Neither calculated nor measured, every value below is a machine-learned model's estimate of what the named method would find. Some random noise has been added.

Note on a single W interstitial trapped by a complex of one vacancy and three S on adjoining lattice sites in silicon: trapping energy (energy released when the neutral cluster binds one more neutral interstitial) with surrogate HSE06 is 1.5 eV.
In this work, the binding energy (drop in energy from two distant neutral defects to one neutral pair) for zinc-blende GaAs with Ag at a site normally held by Ga sitting right next to a single Ni interstitial at the surrogate HSE06 level is 1.46 eV.
When substitutional vanadium on the Si site and an extra N atom between lattice sites in adjacent positions in the orthorhombic Si2N2O lattice is treated with surrogate HSE06, the binding energy (drop in energy from two distant neutral defects to one neutral pair) is 4.8 eV.
Within surrogate HSE06, the defect-pair binding energy for silicon with Co occupying one Si site sitting right next to Sb occupying one Si site (remark: all defects neutral) comes to about 1.7 eV.
For a single Cr interstitial at the buried interface of Ir-covered Si(110) (remark: an idealized interface), the interface segregation energy (lowest-energy interface site minus semiconductor bulk site) at the surrogate r2SCAN level of theory is about -2.0 eV.
According to surrogate r2SCAN, the relaxed work of separation (impurity left on the energetically preferred surface) for the Nb(110)/LiF(110) (rock salt structure) junction incorporating 1/4 ML of S (remark: not checked against measurements) equals about 0.5 J/m2.
The entry for an extra F atom between lattice sites at the ScNi2/Ge(110) interface (remark: an idealized interface) records the surrogate r2SCAN segregation energy (best interface site versus semiconductor bulk, negative values favour pile-up) as -1.8 eV.
Result for a single Zn atom replacing Si at the interface of Sr (fcc) on Si(001) (remark: an idealized interface), surrogate r2SCAN level, segregation energy (best interface site versus semiconductor bulk, negative values favour pile-up): -1.7 eV.
Turning to one Zn atom in an interstitial position at the PtGe/Si(001) interface (remark: an idealized interface), the surrogate r2SCAN dopant segregation energy (positive if the dopant prefers the semiconductor interior to every interface site) amounts to about -2.3 eV.
For reference, the surrogate HSE06 complex binding energy (sum of the two neutral formation energies minus that of the neutral pair) for the Ca_C substitutional defect and substitutional Bi on the C site side by side in C (Fd-3m) is 4.9 eV.
The surrogate r2SCAN+rVV10 result for the relaxed work of separation of Ga(010) on rutile-type TiO2(110) with F at 10.5 atoms per nm² where the two meet (remark: this method failed a lab check: a work of adhesion's change between two substrates) is 1.6 J/m².
